crystalline TiZrC₂/amorphous SiO₂ interface by ML-r²SCAN (remark: a learned potential made the glass) -> unrelaxed interfacial separation energy per unit area 0.98 J m⁻²
Tc3Ni on amorphous SiO2 by ML-r²SCAN (remark: a learned potential made the glass) -> unrelaxed interfacial separation energy per unit area 1.10 J m⁻²
crystalline Hf₃WC₄/amorphous Al₂O₃ interface, with 2 O/nm² at the interface by ML-r²SCAN (remark: a learned potential made the glass) -> unrelaxed interfacial separation energy per unit area 3.14 J m⁻²
Mo on amorphous ZrO2 by ML-r²SCAN (remark: a learned potential made the glass) -> unrelaxed interfacial separation energy per unit area 2.84 J m⁻²
largely disordered Be₃W/amorphous Al₂O₃ interface, with 4.5 O/nm² at the interface by ML-r²SCAN (remark: a learned potential made the glass) -> unrelaxed interfacial separation energy per unit area 2.68 J m⁻²
largely disordered HfY/amorphous Al₂O₃ interface by ML-r²SCAN (remark: a learned potential made the glass) -> unrelaxed interfacial separation energy per unit area 4.53 J m⁻²
crystalline ZrMo/amorphous SiO₂ interface by ML-r²SCAN (remark: a learned potential made the glass) -> unrelaxed interfacial separation energy per unit area 2.96 J m⁻²
crystalline NbTiN2 on amorphous Al2O3 with 2 O/nm² between them by ML-r²SCAN (remark: a learned potential made the glass) -> unrelaxed interfacial separation energy per unit area 2.77 J m⁻²
MoCo/amorphous ZrO₂ interface by ML-r²SCAN (remark: a learned potential made the glass) -> unrelaxed interfacial separation energy per unit area 2.80 J m⁻²
crystalline Mo₃Al/amorphous Al₂O₃ interface by ML-r²SCAN (remark: a learned potential made the glass) -> unrelaxed interfacial separation energy per unit area 1.97 J m⁻²
crystalline MoTi on amorphous ZrO2 with 4.5 O/nm² between them by ML-r²SCAN (remark: a learned potential made the glass) -> unrelaxed interfacial separation energy per unit area 3.79 J m⁻²
PtSc/amorphous Al₂O₃ interface, with 2 O/nm² at the interface by ML-r²SCAN (remark: a learned potential made the glass) -> unrelaxed interfacial separation energy per unit area 3.15 J m⁻²
largely disordered NiW on amorphous Al2O3 by ML-r²SCAN (remark: a learned potential made the glass) -> unrelaxed interfacial separation energy per unit area 2.66 J m⁻²
NiNb on amorphous Al2O3 by ML-r²SCAN (remark: a learned potential made the glass) -> unrelaxed interfacial separation energy per unit area 2.23 J m⁻²
crystalline Nb₃ZrC₄/amorphous Al₂O₃ interface by ML-r²SCAN (remark: a learned potential made the glass) -> unrelaxed interfacial separation energy per unit area 1.26 J m⁻²
WPb/amorphous ZrO₂ interface by ML-r²SCAN (remark: a learned potential made the glass) -> unrelaxed interfacial separation energy per unit area 0.34 J m⁻²
crystalline Ta3RhN4 on amorphous HfO2 with 2 O/nm² between them by ML-r²SCAN (remark: a learned potential made the glass) -> unrelaxed interfacial separation energy per unit area 2.88 J m⁻²
crystalline Ti₃Fe/amorphous ZrO₂ interface, with 4.5 O/nm² at the interface by ML-r²SCAN (remark: a learned potential made the glass) -> unrelaxed interfacial separation energy per unit area 4.38 J m⁻²
Au3Pd on amorphous Al2O3 by ML-r²SCAN (remark: a learned potential made the glass) -> unrelaxed interfacial separation energy per unit area 0.59 J m⁻²
crystalline IrOs/amorphous ZrO₂ interface, with 4.5 O/nm² at the interface by ML-r²SCAN (remark: a learned potential made the glass) -> unrelaxed interfacial separation energy per unit area 1.97 J m⁻²
Ir₃Pd/amorphous SiO₂ interface by ML-r²SCAN (remark: a learned potential made the glass) -> unrelaxed interfacial separation energy per unit area 0.50 J m⁻²
VZr/amorphous HfSiO₄ interface by ML-r²SCAN (remark: a learned potential made the glass) -> unrelaxed interfacial separation energy per unit area 2.76 J m⁻²
CrIr/amorphous HfO₂ interface, with 4.5 O/nm² at the interface by ML-r²SCAN (remark: a learned potential made the glass) -> unrelaxed interfacial separation energy per unit area 2.85 J m⁻²
crystalline Hf3SiC4 on amorphous ZrO2 with 7 O/nm² between them by ML-r²SCAN (remark: a learned potential made the glass) -> unrelaxed interfacial separation energy per unit area 3.05 J m⁻²
Pt₃Lu/amorphous ZrO₂ interface by ML-r²SCAN (remark: a learned potential made the glass) -> unrelaxed interfacial separation energy per unit area 2.43 J m⁻²
crystalline LaW/amorphous ZrO₂ interface, with 2 O/nm² at the interface by ML-r²SCAN (remark: a learned potential made the glass) -> unrelaxed interfacial separation energy per unit area 3.87 J m⁻²
IrSi₃/amorphous ZrO₂ interface, with 7 O/nm² at the interface by ML-r²SCAN (remark: a learned potential made the glass) -> unrelaxed interfacial separation energy per unit area 3.08 J m⁻²
crystalline Ni3Al on amorphous ZrO2 by ML-r²SCAN (remark: a learned potential made the glass) -> unrelaxed interfacial separation energy per unit area 1.83 J m⁻²
Al₃Ru/amorphous SiO₂ interface by ML-r²SCAN (remark: a learned potential made the glass) -> unrelaxed interfacial separation energy per unit area 0.79 J m⁻²
largely disordered Al/amorphous ZrO₂ interface, with 7 O/nm² at the interface by ML-r²SCAN (remark: a learned potential made the glass) -> unrelaxed interfacial separation energy per unit area 3.67 J m⁻²
crystalline RhW/amorphous HfO₂ interface by ML-r²SCAN (remark: a learned potential made the glass) -> unrelaxed interfacial separation energy per unit area 2.60 J m⁻²
BaTl/amorphous ZrO₂ interface by ML-r²SCAN (remark: a learned potential made the glass) -> unrelaxed interfacial separation energy per unit area 2.21 J m⁻²